Calculated results with some random noise added

According to approximate HSE06, nitrogen in place of one oxygen atom next to titanium in place of one hafnium atom in HfO2 in Pca21 has a binding energy (positive if they attract) (N_O(-1) + Ti_Hf(0) → N_O–Ti_Hf(-1)) of 0.2 eV.
At the approximate HSE06 level, a complex of a Sb_Si substitution and a Ge vacancy in zinc-blende SiGe (an ordered alloy) (remark: Sb_Si–v_Ge(0) can rearrange into a lower defect; Sb_Si–v_Ge can rearrange into a lower defect; v_Ge(0) can rearrange into a lower defect) shows a E_B (neutral) of 2.01 eV.
According to approximate HSE06, a single B atom replacing Si in the first coordination shell of Ge occupying one Si site in diamond cubic Si in Fd-3m has a binding energy evaluated at the valence band's top of -0.18 eV.
At the approximate HSE06 level, a chlorine atom occupying an oxygen site paired with tantalum in place of one zirconium atom in monoclinic ZrO2 in P21/c shows a binding energy (positive if they attract) (Cl_O(+1) + Ta_Zr(0) → Cl_O–Ta_Zr(+1)) of 0.08 eV.